Estimated by a model fitted to DFT

crystal & space group & case & method & remark & result \\
\hline
HfZrO4 & Pc & Ge_Hf-N_O pair, an ordered alloy & ML-HSE06 & shallow levels aren't counted & E(-1/-3) − E_VBM 4.66 eV \\
α-quartz SiO2 & - & single Sr atom replacing Si paired with an extra Cu atom between lattice sites at nearest-neighbour distance & estimated HSE06 & shallow levels aren't counted & +2/+1 charge-state transition energy above the VBM 0.54 eV \\
bixbyite Y2O3 & - & complex of W on the Y sublattice and Mn on the Y sublattice at nearest-neighbour separation & ML-estimated HSE06 & shallow levels aren't counted & position of the +3/+2 level above the VBM 1.78 eV \\
monoclinic HfO2 & - & complex of Se on the O site and Y at a Hf site & ML-HSE06 & shallow levels aren't counted & ε(+1/-1) − E_V 2.12 eV \\
silicon & - & single Se atom replacing Si immediately neighbouring substitutional Ag on the Si site & ML-predicted HSE06 & shallow levels aren't counted & position of the +2/+1 level above the VBM 0.02 eV \\
3C-SiC & - & 1NN complex of one Be atom in place of a host C atom with the Au_C substitutional defect & ML-predicted HSE06 & shallow levels aren't counted & 0/-1 thermodynamic level (from VBM) 1.16 eV \\
monoclinic ZrO2 & - & Y in place of one Zr atom beside a Te atom occupying an O site & estimated HSE06 & shallow levels aren't counted & energy of the -1/-2 transition above the valence band top 5.18 eV \\
h-BN & - & chlorine substituting for nitrogen next to an yttrium atom occupying a boron site & ML-estimated HSE06 & shallow levels aren't counted & (0/-1) level measured from the valence band maximum 5.09 eV \\
diamond & - & H on C's site next to interstitial Be & estimated HSE06 & shallow levels aren't counted & +1/0 level, VBM-referenced 0.33 eV \\
β-Ga2O3 & - & Mg_Ga-Ta_Ga pair & estimated HSE06 & shallow levels aren't counted & (+2/+1) level measured from the valence band maximum 0.15 eV \\
wurtzite GaN & - & As on N's site next to interstitial Co & ML-HSE06 & shallow levels aren't counted & transition level above valence band (+2/+1) 1.43 eV \\
β-Si3N4 & - & Sb substituting for Si immediately neighbouring Ti substituting for Si & ML-estimated HSE06 & shallow levels aren't counted & E(-2/-3) − E_VBM 5.63 eV \\